Predictions of a model fitted to DFT for known or invented materials:

With ML-HSE06+SOC, we obtain for the interface of Ge with AlAs0.3125P0.625Sb0.0625, coherently strained to (001)-oriented GaAs0.875P0.125 (remark: this method failed a lab check) a conduction band offset (AlAs0.3125P0.625Sb0.0625 relative to Ge) of -0.3 eV.
With ML-r2SCAN with HSE06 band edges, we obtain for W on Ta's site in CaAlTaO5 (C2/c) (remark: further charges may be stable) a trap level Et − Ev (+/0) of 3.9 eV.
Calculations on H vacancy in KBa2(HPO4)(PO4) (P-1) with ML-r2SCAN with HSE06 band edges (remark: further charges may be stable) yield a trap level Et − Ev (0/-) of 1.7 eV.
With ML-r2SCAN, we obtain for YbGa4 (C2/m) an intraband plasma frequency of 3.5 eV.
Calculations on InAlCrF6 (C2) with ML-r2SCAN+U (remark: without LO-TO splitting) yield a top zone-centre optical mode of 584 cm-1.
Calculations on S migration by the vacancy mechanism in WS2 (P31m) (charge: -2, path: the easiest) with ML-r2SCAN+rVV10 on a learned potential's paths yield a diffusion energy barrier of 1.5 eV.
With ML-r2SCAN, we obtain for CrSn on amorphous ZrO2 (remark: a learned potential made the glass; this method failed a lab check) an EWF of 4.3 eV.
Calculations on the Cu(110)/1L-GeS junction with ML-r2SCAN+rVV10 with HSE06 band edges (remark: this method failed a lab check) yield an Ec − EF at the interface of 0.9 eV.
With ML-HSE06, we obtain for a Te-on-Mg antisite defect (Te(Mg)) in Ca2MgTeO6 (P2_1/c) (remark: further charges may be stable) a trap level Et − Ev (0/-) of 4.6 eV.
Calculations on TaS2H (Pmmn) with ML-r2SCAN+rVV10 yield a hole effective mass mh* of 0.8 m0.
Calculations on Ba6MnO7 (R-3) with ML-r2SCAN, quasi-harmonic to first order yield a direction-averaged linear expansion coefficient αL(300 K) computed with the r2SCAN functional of 16 ppm/°C.
Calculations on MgSiS3 (P2_1/m) with ML-r2SCAN+rVV10 yield a predicted E_gap of 2.4 eV.
Calculations on the (104) surface plane of CoFe3Ge4 (P4/mmm) with ML-r2SCAN yield an O adsorption energy (r2SCAN) of -0.1 eV.
With ML-r2SCAN, we obtain for YMgGaGe2 (P3m1) a predicted E_gap of 0.0 eV.
Calculations on amorphous Zn65Ge26Nb9 oxynitride with 50% N with ML-r2SCAN with HSE06's shift (remark: a learned potential made the glass; this method failed a lab check) yield a predicted Tauc band gap of 2.6 eV.
Calculations on the (10-10) surface plane of Pt2AsPo (P-6m2) with ML-r2SCAN+rVV10 yield a γ_surf of 0.7 J/m².